Formula	Symmetry	Method	ε_2 at 5 eV excluding the intraband (Drude) term
Sc₃AgMg₃Sn₂	P-62m, #189	ML-r2SCAN	7.9
In2Sn2RuPt18Rh	P-31m	ML-r2SCAN	6.5